ML-r2SCAN meta-GGA predicts that Ba₂Pb [Pnma] has a static dielectric constant of 29.1.
ML-r2SCAN and r2SCAN+rVV10 predicts that K3CeY3Tl4S35 [P-3m1] has a static dielectric constant of 9.6.
ML-r2SCAN meta-GGA predicts that Y6Si5Cl4F10 [P-1] has a static dielectric constant of 12.4.
ML-r2SCAN meta-GGA predicts that Sr₄Ta₂O₉ [P6₃/m] has a static dielectric constant of 13.3.
ML-r2SCAN+U, with HSE06's ε∞ predicts that Ba3CrZr2O9 [C2/m] has a static dielectric constant of 61.1.
ML-r2SCAN+U, with HSE06's ε∞ gives Li4Cu2TiSnO8 [Cc] a static dielectric constant of 19.0.
ML-r2SCAN meta-GGA predicts that SrPdF₄ [I4/mcm] has a static dielectric constant of 5.69.
ML-r2SCAN+U, with HSE06's ε∞ gives yttrium indate [Pnma] a static dielectric constant of 26.7.
ML-r2SCAN+rVV10 predicts that barite-type RaSO₄ has a static dielectric constant of 9.4.
ML-r2SCAN and r2SCAN+rVV10 predicts that Ge₅Te₂Se₅S₃ [Immm] has a static dielectric constant of 8.6.
ML-r2SCAN meta-GGA gives CaYZnSbO6 [Pc] a static dielectric constant of 17.1.
ML-r2SCAN+U, with HSE06's ε∞ predicts that MgSc₂ZrO₆ [Ibca] has a static dielectric constant of 16.6.
ML-r2SCAN+U+rVV10 and HSE06 predicts that MgInVCl₆ [C2] has a static dielectric constant of 11.9.
ML-r2SCAN meta-GGA predicts that SrSc₂Ag₂SnF₁₄ [P2/m] has a static dielectric constant of 8.7.
ML-r2SCAN meta-GGA predicts that Hg₂Zn₃S₅ [Imm2] has a static dielectric constant of 12.7.
ML-r2SCAN and r2SCAN+rVV10 gives CsGaS3 [P21/c] a static dielectric constant of 7.6.